Approximate values: calculated results with some random noise added.

In the approximate HSE description of C(O) in A-La2O3 (remark: the host may rearrange around C_O(+4)), the metastable transition level below conduction band (+5/+4) is 3.90 eV.
Evaluating the metastable transition level below conduction band (0/-1) for the (F(O) + F(O)) complex in HfSiO4 (I41/amd) (remark: F_O–F_O(0) has rearranged away from the named sites; the host may rearrange around F_O–F_O(0)) with approximate HSE gives 0.76 eV.
Next is the (Mg(Al) + V(La)) complex in rhombohedral perovskite LaAlO3, where approximate HSE puts the metastable transition level below conduction band (-2/-3) at 4.8 eV.
Evaluating the metastable transition level below conduction band (-2/-3) for the (C(O) + Cu(i)) complex in α-Al2O3 (remark: the host may rearrange around C_O–Cu_i(-3); a level of C_O–Cu_i may be missing) with approximate HSE gives 0.73 eV.
Evaluating the metastable transition level below conduction band (+1/0) for As on Si's site next to As on Si's site in α-quartz SiO2 (P3221) (remark: the host may rearrange around As_Si–As_Si(0)) with approximate HSE gives 4.53 eV.
Estimated metastable transition level below conduction band (+1/0) for C on O's site next to In on Ga's site in β-Ga2O3 (C2/m) (approximate HSE): about 2.25 eV.
This section concerns F on O's site next to F on O's site in α-quartz GeO2 (P3121), whose metastable transition level below conduction band (+1/0) in approximate HSE is about 2.1 eV.
In the case of the (H(i) + H(i)) complex in o-HfO2 (Pca21), the metastable transition level below conduction band (-1/-2) from approximate HSE is 3.89 eV.
With exchange and correlation described by approximate HSE, the metastable transition level below conduction band (-2/-3) for the (C(O) + Cu(i)) complex in m-HfO2 (remark: the host may rearrange around C_O–Cu_i(-3); a level of C_O–Cu_i may be missing) is about 0.2 eV.
The value we adopt for the approximate HSE metastable transition level below conduction band (-5/-6) of the (C(Al) + Ge(Al)) complex in sapphire (Al2O3) (remark: C_Al–Ge_Al(-6) has rearranged away from the named sites; some electrons of C_Al–Ge_Al(-6) may be the host's own; C_Al–Ge_Al(-6) may not be converged) is 0.7 eV.
The value we adopt for the approximate HSE metastable transition level below conduction band (-3/-4) of the (Ca(La) + V(Al)) complex in rhombohedral LaAlO3 (R-3c) is 4.57 eV.
Applied to Al on Si's site next to interstitial H in HfSiO4 (I41/amd), approximate HSE gives the metastable transition level below conduction band (-1/-2) as about 3.8 eV.
